Estimates for ideal, clean interfaces

monoclinic HfO2(10-1) on top of rhombohedral RbTbSe2(10-11) by ML-r²SCAN+rVV10 → W_sep 0.78 J m-2
P63/mmc NiSb(10-10) on P63/mmc Ru(10-10) by ML-r²SCAN+rVV10 → W_sep 2.73 J m-2
Fd-3m LuRh2(110) on Pa-3 MgTe2(110) by ML-r²SCAN+rVV10 (remark: this method failed a lab check: work of separation) → W_sep 2.43 J m-2
cubic Fe(110) on top of rhombohedral B6P(01-12) by ML-r²SCAN+rVV10 (remark: this method failed a lab check: work of separation) → W_sep 3.5 J m-2
hcp Os(10-11) on top of hexagonal Zr5Ge3(10-10) by ML-r²SCAN+rVV10 → W_sep 5.11 J m-2
Fm-3m Co(100) on I4/mcm CuAl2(101) by ML-r²SCAN+rVV10 → W_sep 3.67 J m-2
P6/mmm MgB2(10-11) on P63/mmc WS2(0001) by ML-r²SCAN+rVV10 (remark: this method failed a lab check: work of separation) → W_sep 0.57 J m-2
β-Mo2N(100) on top of cubic LaS(100) by ML-r²SCAN+rVV10 → W_sep 1.69 J m-2
1T-PdTe2(0001) on top of L10 MnPt(110) by ML-r²SCAN+rVV10 → W_sep 1.92 J m-2
P21/c Co2Al9(001) on Fm-3m RbF(100) by ML-r²SCAN+rVV10 (remark: this method failed a lab check: work of separation) → W_sep 0.57 J m-2
hexagonal Ti2GaC(0001) on top of cubic HfRu(111) by ML-r²SCAN+rVV10 → W_sep 4.66 J m-2
hexagonal PtSn(10-11) on top of hexagonal MnTe(10-10) by ML-r²SCAN+rVV10 (remark: this method failed a lab check: work of separation) → W_sep 1.48 J m-2
trigonal Ni2In3(0001) on top of α-Cr2O3(0001) by ML-r²SCAN+rVV10 (remark: this method failed a lab check: work of separation) → W_sep 1.66 J m-2
β-Ta2N(11-2-1) on top of tetragonal ZrO2(001) by ML-r²SCAN+rVV10 (remark: this method failed a lab check: work of separation) → W_sep 2.12 J m-2
hexagonal Sr(0001) on top of cubic HfO2(110) by ML-r²SCAN+rVV10 (remark: this method failed a lab check: work of separation) → W_sep 1.33 J m-2
tetragonal AcOBr(001) on top of tetragonal YPO4(110) by ML-r²SCAN+rVV10 → W_sep 0.33 J m-2
P63/mmc Ti2InN(10-10) on I4/mcm V5Si3(100) by ML-r²SCAN+rVV10 → W_sep 2.64 J m-2
C2/m TaSb2(10-1) on P63/mmc CuScO2(10-10) by ML-r²SCAN+rVV10 (remark: this method failed a lab check: work of separation) → W_sep 0.67 J m-2
hexagonal InN(11-20) on top of cubic InP(110) by ML-r²SCAN+rVV10 → W_sep 1.25 J m-2
cubic TiW(110) [bcc (110)] on top of cubic InSb(100) by ML-r²SCAN+rVV10 (remark: this method failed a lab check: work of separation) → W_sep 2.32 J m-2
cubic NaBr(100) on top of hexagonal AlN(10-10) by ML-r²SCAN+rVV10 → W_sep 0.73 J m-2
α-Al(110) on top of tetragonal YSi2(103) by ML-r²SCAN+rVV10 → W_sep 1.38 J m-2
tetragonal MnIr(101) on top of hexagonal MoTe2(0001) by ML-r²SCAN+rVV10 (remark: this method failed a lab check: work of separation) → W_sep 1.19 J m-2
cubic NbC(100) on top of cubic KBr(110) by ML-r²SCAN+rVV10 (remark: this method failed a lab check: work of separation) → W_sep 0.43 J m-2